Task: estimate the ML-r²SCAN+SOC result for BaRaSr4S6 (R-3).
Answer: conduction spin splitting 0.0 meV

Task: estimate the ML-r²SCAN+SOC result for CsInP2S7 (C2).
Answer: conduction spin splitting 1.5 meV

Q: What does ML-r²SCAN+SOC give for C13H18BrNO2 (P2_1)?
A: The conduction spin splitting is 0.1 meV.

Task: estimate the ML-r²SCAN+SOC result for SrAgVSe4 (P2_1/m).
Answer: conduction spin splitting 0.0 meV